Estimates for ideal, clean interfaces

[ML-estimated r2SCAN+rVV10] Cc Cu2SiS3(010)/R-3m RbLuSe2(10-14): work of separation = 0.5 J/m²
[ML-estimated r2SCAN+rVV10] Pm-3m TbMg(111)/C2/m Pt3Si(110): work of separation = 4.1 J/m²
[ML-estimated r2SCAN+rVV10] P63/mmc Ta3AlC2(0001) on Pm-3m YbPd(111): work of separation = 3.6 J/m²
[ML-estimated r2SCAN+rVV10] P3121 GeO2(10-11)/R-3c AlF3(11-20): work of separation = 1 J/m²
[ML-estimated r2SCAN+rVV10] Pnma LaLuO3(001)/Pnma CaZrO3(010): work of separation = 1.6 J/m²
[ML-estimated r2SCAN+rVV10] Fm-3m LaBi(100)/I4/mcm Zr2Si(001): work of separation = 2 J/m²
[ML-estimated r2SCAN+rVV10] Cmcm ZrGe2(010) on Im-3m Na(100): work of separation = 1.3 J/m²
[ML-estimated r2SCAN+rVV10] Pm-3m MgPd(100)/F-43m AlAs(110) (remark: this method failed a lab check: work of separation): work of separation = 2 J/m²
[ML-estimated r2SCAN+rVV10] C2/c Ba2ZnO3(001)/I-42d MgGeAs2(100): work of separation = 1.4 J/m²
[ML-estimated r2SCAN+rVV10] Pnma HfSi(001)/Cmcm Pd3Te2(110): work of separation = 3 J/m²
[ML-estimated r2SCAN+rVV10] Fm-3m Pt(111)/R-3m BaNiF6(11-20) (remark: this method failed a lab check: work of separation): work of separation = 1 J/m²
[ML-estimated r2SCAN+rVV10] Fm-3m PaAs(100) on R-3m Ca2AsI(10-14) (remark: this method failed a lab check: work of separation): work of separation = 0.6 J/m²
[ML-estimated r2SCAN+rVV10] W(110)–N-terminated Ti3AlN(111) (antiperovskite structure) interface (remark: this method has passed no lab check, and failed one on pairs that react): work of separation = 4.8 J/m²
[ML-estimated r2SCAN+rVV10] Pnma HfSi(210) on P4/mmm NbIr(110): work of separation = 4.2 J/m²
[ML-estimated r2SCAN+rVV10] Fd-3m HfMo2(100) on P21/m ZrTe3(001): work of separation = 2.3 J/m²
[ML-estimated r2SCAN+rVV10] P6422 TaSi2(10-10) on P4/mmm TiAl(110): work of separation = 3.4 J/m²